amorphous Zr0.95B0.05 alloy by ML-r²SCAN (remark: a learned potential made the glass; the modulus is about 15% above a fully relaxed glass's) → Young's modulus 65 GPa
CuCrHfS4 in No. 11 by ML-r²SCAN → enthalpy of formation -1.17 eV per atom
Sr3As2O8(0001) [R-3m] contacted by Nb2Se(001) by ML-r2SCAN+rVV10 with HSE06 band edges (remark: this method failed a lab check) → barrier height ΦBn 2.26 eV
a-In0.44Zn0.38Sn0.1Zr0.08O1.4 by ML-r2SCAN+rVV10 (remark: a learned potential made the glass) → formation energy -1.88 eV per atom
GdAs3O9 in P21212 by ML-r²SCAN → shear modulus μ 30.5 GPa
DyAlCO in No. 186 by ML-HSE (remark: 4f levels left out) → predicted band gap 2.25 eV
InGaSb (In fraction 0.3125)–aluminum antimonide heterointerface, coherently strained to (110)-oriented InP0.5Sb0.5 by ML-HSE06+SOC (remark: this method failed a lab check) → conduction-band edge of AlSb above that of In0.3125Ga0.6875Sb 0.71 eV
VFeSb(100) contacted by hexagonal niobium nitride (10-10) by ML-r2SCAN+rVV10 with HSE06 band edges (remark: this method failed a lab check) → barrier height ΦBn 0.74 eV
FeCoSi (20-1) surface in No. 11 by ML-RPBE → energy of nitrogen adsorption with the revised Perdew–Burke–Ernzerhof (RPBE) functional -0.22 eV
amorphous As79La21 oxide by ML-r²SCAN (remark: a learned potential made the glass) → predicted bandgap with tail states 3.45 eV
niobium(110) in contact with ditungsten carbide (111) (ζ-Fe2N structure) by ML-r2SCAN+rVV10 (remark: this method failed a lab check) → work of interfacial separation per unit area 4.40 J/m^2
a-Hf0.64Sc0.18Si0.12Al0.06O1.88 by ML-r2SCAN+rVV10 (remark: a learned potential made the glass) → formation energy -3.62 eV per atom
vanadium(110) in contact with vanadium disilicide (11−21) (C40 structure) by ML-r2SCAN+rVV10 (remark: this method failed a lab check) → work of interfacial separation per unit area 4.76 J/m^2
Ba2Zn4Ga3Ni4 (11-20) surface in No. 194 by ML-r2SCAN+rVV10 → work function 3.43 eV
ZnSTe (Te fraction 0.0625)–InGaP (In fraction 0.5625) heterointerface, coherently strained to (110)-oriented ZnS by ML-HSE06+SOC (remark: this method failed a lab check) → conduction-band edge of In0.5625Ga0.4375P above that of ZnS0.9375Te0.0625 -0.43 eV
SiSe2 in No. 72, phosphorus on the silicon site (P_Si) by ML-r2SCAN+rVV10 with HSE06 band edges (remark: further charges may be stable) → charge-state transition level (+/0) referenced to the VBM 1.31 eV